PbMnS3 (Pnma) / ML-r2SCAN meta-GGA / dE_g/dP: -47 meV/GPa
monoclinic Ca₃Ba₂Cu₄ (P2₁/c) / ML-r2SCAN meta-GGA / DOS at E_F with SOC: 0.614 per eV per atom
cubic V₃Ir₂Bi (P4₁32) / ML-r2SCAN meta-GGA / maximum phonon gap: 12 cm⁻¹
orthorhombic H₂CrO₄ (Pnma) / ML-r2SCAN meta-GGA / highest longitudinal-optic mode frequency at the Brillouin zone centre: 3120 cm⁻¹
trigonal Mg₃Nb₂Mo₂Tc₂N₁₀ (P3̄m1) / ML-r2SCAN meta-GGA / cohesive energy (E_coh): 5.63 eV/atom
monoclinic KCuLiP₃S₁₀ (C2/c) / ML-r2SCAN+U / E(next same-spin CB) − E(lowest CB): 0.01 eV
tetragonal ScPrSi₄ (I4̄m2) / ML-r2SCAN meta-GGA / reflectance at 650 nm: 61.0 %
monoclinic NaGaP (C2/m) / ML-r2SCAN shifted to the HSE06 gap / optical birefringence (λ → ∞): 0.29